Estimated by a model fitted to DFT

ordered Hf0.5Zr0.5O2 (Pc), In–Ti defect pair (In_Zr–Ti_Zr), ordered mixed crystal by estimated HSE06 (remark: shallow levels aren't counted) => transition level above valence band (0/-1) 0.74 eV
m-HfO2, Nb–W defect pair (Nb_Hf–W_Hf) by ML-estimated HSE06 (remark: shallow levels aren't counted) => transition level above valence band (-1/-2) 5.1 eV
monoclinic ZrO2, vacancy–K defect pair (V_Zr–K_i) by ML-estimated HSE06 (remark: shallow levels aren't counted) => transition level above valence band (-1/-3) 1.88 eV
diamond cubic Si (Fd-3m), Zn–Na defect pair (Zn_Si–Na_i) by ML-estimated HSE06 (remark: shallow levels aren't counted) => transition level above valence band (0/-1) 0.26 eV